Compound & Functional & Remark & Interface separation energy [J m⁻²] \\
\hline
LiGa(110) on a 4H SiC(11$\bar{2}$0) substrate & ML-r2SCAN+rVV10 & this method failed a lab check & 2.11 \\
CdTe(110) on an YInO$_{3}$(10$\bar{1}$0) substrate & ML-r2SCAN+rVV10 & this method failed a lab check & 0.63 \\
FeCo(110) on a MoP$_{2}$(111) substrate, coincidence cell 4 & ML-r2SCAN+rVV10 & this method failed a lab check & 3.44 \\
AlGaAs$_{2}$(100) [zincblende (110)] on a Cd$_{3}$Sb$_{2}$(0001) (P$\bar{3}$m1) substrate & ML-r2SCAN+rVV10 & this method failed a lab check & 0.71 \\
Fm-3m NdSb(100) on R-3c Al2O3(0001) & ML-r2SCAN+rVV10 & this method failed a lab check & 1.15 \\
CsAgO(110) on a DyCl$_{3}$(010) substrate & ML-r2SCAN+rVV10 & this method failed a lab check & 0.17 \\
P4/mmm TiAlN2(001) [rock salt (100)] on I4mm BaSrTi2O6(110) [perovskite (100)] & ML-r2SCAN+rVV10 & this method failed a lab check & 3.33 \\
BiFeO$_{3}$(11$\bar{2}$0) on a La$_{2}$Zr$_{2}$O$_{7}$(110) substrate & ML-r2SCAN+rVV10 & this method failed a lab check & 1.21 \\
TiRu(110) on a Si(110) substrate & ML-r2SCAN+rVV10 & this method failed a lab check & 3.99 \\
InN(10$\bar{1}$0) on a BaO(100) substrate & ML-r2SCAN+rVV10 & this method failed a lab check & 1.11 \\
BaZrO$_{3}$(110) on an YH$_{2}$(111) substrate & ML-r2SCAN+rVV10 & this method failed a lab check & 1.47 \\
NdMg$_{2}$(100) on a NbAs$_{2}$(20$\bar{1}$) substrate & ML-r2SCAN+rVV10 & this method failed a lab check & 2.62 \\
Zr(0001) on a Pt$_{2}$Si(112) substrate & ML-r2SCAN+rVV10 & this method failed a lab check & 4.37 \\
MgSc$_{2}$S$_{4}$(100) on a CdF$_{2}$(110) substrate & ML-r2SCAN+rVV10 & this method failed a lab check & 1.36 \\
Tl$_{2}$BeF$_{4}$(011) on a GaAs(110) substrate, coincidence cell 2 & ML-r2SCAN+rVV10 & this method failed a lab check & 0.48 \\
CsF(100) on a Ti(0001) substrate & ML-r2SCAN+rVV10 & this method failed a lab check & 1.21 \\
Pm-3m NiAl(110) on Imm2 SrSi6N8(010) & ML-r2SCAN+rVV10 & this method failed a lab check & 1.94 \\
ScAuSn(110) on a hexagonal MoS$_{2}$(0001) substrate & ML-r2SCAN+rVV10 & this method failed a lab check & 0.68 \\
Fd-3m Ge(111) on Pnma Cd2GeAs4(001) & ML-r2SCAN+rVV10 & this method failed a lab check & 1.17 \\
AlSb(110) on a CrN(100) substrate & ML-r2SCAN+rVV10 & this method failed a lab check & 0.89 \\
P63mc MgTe(11-20) on P-4m2 InGaAs2(112) [zincblende (110)] & ML-r2SCAN+rVV10 & this method failed a lab check & 0.59 \\
Mn$_{2}$Au(001) on a RuSi(100) substrate & ML-r2SCAN+rVV10 & this method failed a lab check & 3.67 \\
YB$_{4}$(100) on a GaAs(110) substrate & ML-r2SCAN+rVV10 & this method failed a lab check & 1.76 \\
monoclinic Ga$_{2}$O$_{3}$(100) on a BaWO$_{4}$(001) substrate & ML-r2SCAN+rVV10 & this method failed a lab check & 0.80 \\